Estimated by a model fitted to DFT

ZrN(100) (Fm3̄m)/ErAs(100) (Fm3̄m) stack / ML-r²SCAN+rVV10 / W_sep 1.4 J/m2
TaC(100) (Fm3̄m)/Zr(101̄0) (P6₃/mmc) stack / ML-r²SCAN+rVV10 / W_sep 3.7 J/m2
V₃B₂(100) (P4/mbm)/Ti₃AlN(110) (Pm3̄m) stack / ML-r²SCAN+rVV10 / W_sep 5 J/m2
Ibam Ti6Ge5(010) on Fm-3m NaCl(100) / ML-r²SCAN+rVV10 (remark: this method failed a lab check: work of separation) / W_sep 0.5 J/m2